# Values estimated by a neural network for known or invented materials (not first-principles results)

## Zr<sub>3</sub>ScB<sub>12</sub>W<sub>36</sub> (space group No. 187)
ML-r2SCAN results
ρ<sub>0λ</sub> along the best axis: 15.4 ×10⁻¹⁶ Ω m²

## Sr<sub>4</sub>Al (space group No. 87)
ML-r2SCAN results
ρ<sub>0λ</sub> along the best axis: 28.9 ×10⁻¹⁶ Ω m²

## ScNbRu<sub>2</sub>C (space group No. 160)
ML-r2SCAN results
ρ<sub>0λ</sub> along the best axis: 12.5 ×10⁻¹⁶ Ω m²

## MnCoNiP<sub>8</sub>W (space group No. 123)
ML-r2SCAN results
ρ<sub>0λ</sub> along the best axis: 27.9 ×10⁻¹⁶ Ω m²

## MnPt<sub>2</sub>Rh (space group No. 119)
ML-r2SCAN results
ρ<sub>0λ</sub> along the best axis: 11.0 ×10⁻¹⁶ Ω m²

## Y7Ga14Fe2Si7Pt8 (space group Cmc21)
ML-r2SCAN results
ρ<sub>0λ</sub> along the best axis: 23.0 ×10⁻¹⁶ Ω m²

## Y<sub>2</sub>CuSn<sub>6</sub> (space group No. 65)
ML-r2SCAN results
ρ<sub>0λ</sub> along the best axis: 16.2 ×10⁻¹⁶ Ω m²

## MgZr<sub>5</sub>In<sub>6</sub> (space group No. 12)
ML-r2SCAN results
ρ<sub>0λ</sub> along the best axis: 18.0 ×10⁻¹⁶ Ω m²

## Mn<sub>3</sub>Pt (space group No. 25)
ML-r2SCAN results
ρ<sub>0λ</sub> along the best axis: 11.6 ×10⁻¹⁶ Ω m²

## TiNb<sub>10</sub>Cu<sub>7</sub>S<sub>27</sub> (space group No. 148)
ML-r2SCAN+rVV10 results
ρ<sub>0λ</sub> along the best axis: 30.8 ×10⁻¹⁶ Ω m²

## Ba<sub>3</sub>Nd<sub>2</sub>Pt<sub>2</sub> (space group No. 12)
ML-r2SCAN results
ρ<sub>0λ</sub> along the best axis: 27.1 ×10⁻¹⁶ Ω m²

## La<sub>7</sub>Y<sub>17</sub>Sc<sub>7</sub>Fe<sub>7</sub>Co<sub>4</sub> (space group No. 160)
ML-r2SCAN results
ρ<sub>0λ</sub> along the best axis: 34.3 ×10⁻¹⁶ Ω m²

## Mg13GeO12 (space group P4/nmm)
ML-r2SCAN results
ρ<sub>0λ</sub> along the best axis: 35.5 ×10⁻¹⁶ Ω m²

## FeSc<sub>2</sub>TaS<sub>6</sub> (space group No. 149)
ML-r2SCAN+rVV10 results
ρ<sub>0λ</sub> along the best axis: 51.5 ×10⁻¹⁶ Ω m²

## Zr<sub>3</sub>BiN (space group No. 63)
ML-r2SCAN results
ρ<sub>0λ</sub> along the best axis: 17.2 ×10⁻¹⁶ Ω m²

## La5ZrScZn7Au4 (space group P-3m1)
ML-r2SCAN results
ρ<sub>0λ</sub> along the best axis: 18.0 ×10⁻¹⁶ Ω m²

## Ti<sub>13</sub>Nb<sub>3</sub> (space group No. 38)
ML-r2SCAN results
ρ<sub>0λ</sub> along the best axis: 11.5 ×10⁻¹⁶ Ω m²

## Sc<sub>4</sub>Pt<sub>3</sub>Zr<sub>16</sub> (space group No. 123)
ML-r2SCAN results
ρ<sub>0λ</sub> along the best axis: 14.9 ×10⁻¹⁶ Ω m²

## La<sub>2</sub>RuIn<sub>6</sub> (space group No. 166)
ML-r2SCAN results
ρ<sub>0λ</sub> along the best axis: 19.8 ×10⁻¹⁶ Ω m²

## Ca<sub>4</sub>Ag<sub>2</sub>ZnGa (space group No. 166)
ML-r2SCAN results
ρ<sub>0λ</sub> along the best axis: 14.3 ×10⁻¹⁶ Ω m²

## YRu<sub>7</sub>Zn<sub>5</sub> (space group No. 44)
ML-r2SCAN results
ρ<sub>0λ</sub> along the best axis: 11.6 ×10⁻¹⁶ Ω m²

## Y<sub>4</sub>MnAu<sub>5</sub> (space group No. 12)
ML-r2SCAN results
ρ<sub>0λ</sub> along the best axis: 15.7 ×10⁻¹⁶ Ω m²

## Cu<sub>2</sub>Ag<sub>8</sub>Al (space group No. 12)
ML-r2SCAN results
ρ<sub>0λ</sub> along the best axis: 9.4 ×10⁻¹⁶ Ω m²

## Ca2NiFeO6 (space group P21/m)
ML-r2SCAN+U results
ρ<sub>0λ</sub> along the best axis: 34.4 ×10⁻¹⁶ Ω m²